Machine-learning estimates for materials that may not exist (not calculations)

Calculations on Pt_Si in Mg2Si2Sb3P [C2] (at the chemical potential limit most favorable to the defect) with ML-r²SCAN with HSE06 band edges (remark: further charges may be stable) yield a defect formation energy with E_F halfway between the VBM and CBM of 2.74 eV.

With an ML model of the study of a defect (r²SCAN, against HSE06's band edges), we obtain for Te_N in molybdenum dinitride (MoN2) [P-6m2] (remark: further charges may be stable) an E_f(defect) at E_F = (E_V + E_C)/2 for the most favorable chemical potentials of 7.93 eV.

Calculations on interstitial O in SeO3 [Pbcn] (in the growth that favours it most) with ML-r²SCAN with HSE06 band edges (remark: further charges may be stable) yield a defect formation energy with E_F halfway between the VBM and CBM of 2.75 eV.

Calculations on F_i in ZnCdSi2P4 [I-4] with an ML model of the study of a defect (r²SCAN, against HSE06's band edges) (remark: further charges may be stable) yield an E_f(defect) at E_F = (E_V + E_C)/2 for the most favorable chemical potentials of 1.82 eV.